Rough figures, taken from calculations and perturbed at random

* 4H-SiC [P63mc], O substituting for C immediately neighbouring substitutional Ge on the Si site: approximate HSE06 thermodynamic +2/+1 level above the valence band 1.68 eV
* HfZrO4 [Pc], Sc on the Hf sublattice with the Sr-on-Hf substitution as its nearest neighbour, an ordered alloy: approximate HSE06 ε(0/-1) − E_V 1.35 eV
* α-Al2O3, complex of the La-on-Al substitution and the Si_Al substitutional defect at nearest-neighbour separation: approximate HSE06 ε(+3/+2) − E_V -0.17 eV
* HfO2 [Pca21], Ta at a site normally held by Hf adjacent to N at a site normally held by O: approximate HSE06 transition level for +4/+3 relative to the VBM 1.82 eV
* beta-Si3N4 [P63/m], nearest-neighbor pair of an oxygen interstitial and carbon on the silicon site: approximate HSE06 (remark: C_Si–O_i(-4) can rearrange into a lower defect; some electrons of C_Si–O_i(-4) may be the host's own; C_Si–O_i(-4) may not be converged; some electrons of C_Si–O_i(-6) may be the host's own; C_Si–O_i(-6) may not be converged; C_Si–O_i can rearrange into a lower defect) ε(-4/-6) above the valence band maximum 5.7 eV
* rhombohedral LaAlO3, complex of a Ca_La substitution and Sr replacing a La atom: approximate HSE06 ε(+1/0) − E_V 0.1 eV
* zircon (ZrSiO4), complex of F replacing an O atom and a H interstitial: approximate HSE06 transition level above valence band (-1/-2) 6.11 eV
* silicon, B on Si's site next to N on Si's site: approximate HSE06 transition level above valence band (0/-1) 1.23 eV
* rutile GeO2 [P42/mnm], complex of As in place of one Ge atom and a Sb_Ge substitution: approximate HSE06 E(+2/0) − E_VBM 3.09 eV
* monoclinic ZrO2 [P21/c], Hf_Zr substitution next to N substituting for O: approximate HSE06 thermodynamic +2/-1 level above the valence band 1.82 eV
* diamond, Be on C's site next to Be on C's site: approximate HSE06 transition level above valence band (0/-1) 1.04 eV
* hexagonal La2O3 [P-3m1], one Zr atom in place of a host La atom and Hf on the La sublattice on neighbouring sites: approximate HSE06 (remark: a level of Hf_La–Zr_La(-1) may be missing) ε(-1/-2) above the valence band maximum 5.37 eV
* wurtzite AlN, Si at a site normally held by Al and substitutional C on the N site side by side: approximate HSE06 transition level above valence band (+2/+1) -0.16 eV
* hafnon (HfSiO4), Al on Si's site next to a vacancy of O: approximate HSE06 location of ε(0/-1) above the valence band edge 3.96 eV
* tetragonal SrTiO3 [I4/mcm], Al on Ti's site: approximate HSE06 (remark: sensitive to the host's soft mode; the perfect host can distort, which the reference lacks) thermodynamic charge transition level (+1/-1) from the valence band 0.92 eV
* bixbyite Y2O3, Hf_Y substitutional defect and a single O vacancy side by side: approximate HSE06 +3/+2 ionization level above the VBM 3.01 eV
* α-quartz SiO2, Sn at a site normally held by Si in the first coordination shell of Cu at an interstitial site: approximate HSE06 (remark: the host may rearrange around Sn_Si–Cu_i(-1)) transition level above valence band (+1/-1) 4.44 eV
* Si2N2O [Cmc21], interstitial H next to interstitial H: approximate HSE06 location of ε(+2/0) above the valence band edge 1.93 eV
* wurtzite GaN, Mn-on-Ga substitution as a nearest neighbour of As at a site normally held by N: approximate HSE06 ε(+2/+1) referenced to the valence band edge 0.08 eV
* bulk 2H-WS2, substitutional Mo on the W site in the first coordination shell of an extra H atom between lattice sites: approximate HSE06 transition level for +1/0 relative to the VBM 0.85 eV
* monoclinic Ga2O3, F on O's site next to Li on Ga's site: approximate HSE06 transition level above valence band (+1/0) 1.17 eV
* 2H-WSe2, nearest-neighbour pair of a vacancy left by a missing W atom and the H_i defect: approximate HSE06 position of the 0/-1 level above the VBM 0.41 eV
* Cu2O [Pn-3m], zinc atom occupying a copper site: approximate HSE06 0/-1 ionization level above the VBM 1.87 eV
* InGaZnO4 [P2/m], single Si atom replacing Ga and a vacancy left by a missing In atom on neighbouring sites, an ordered alloy: approximate HSE06 (remark: Si_Ga–v_In can rearrange into a lower defect) transition level above valence band (-1/-2) 1.23 eV